K3Ag3P2 (R-3m), Ag on K's site | ML-r2SCAN+rVV10 with HSE06 band edges (remark: further charges may be stable) | transition level above valence band (0/-1): 1.81 eV
KCu2NbSe4 (Ama2), substitutional chlorine on the selenium site | ML-r2SCAN+rVV10 with HSE06 band edges (remark: further charges may be stable) | transition level above valence band (0/-1): 2.04 eV